Within ML-r²SCAN on a learned potential's paths, Ag migration by the vacancy mechanism in Ag2CoGeS4 (I-42m) (charge: 1, path: the easiest) is found to have a migration barrier E$_m$ of 0.5 eV.

Within ML-r²SCAN with HSE06 band edges, a V$_3$Pt/AlN(0001) stack (remark: this method failed a lab check) is found to have an n-type barrier height of 2.6 eV.

Within ML-r²SCAN, Fe$_2$NaGeN (Cmcm, No. 63) is found to have a shear modulus μ of 47 GPa.

Hf$_8$AgNdCa$_2$Ba$_4$O$_{24}$ (Pm, No. 6) was studied in ML-r²SCAN, where its average lattice thermal conductivity κ$_L$ at 300 K without isotope scattering (Boltzmann transport equation, r2SCAN) equals 1.8 W/m-K.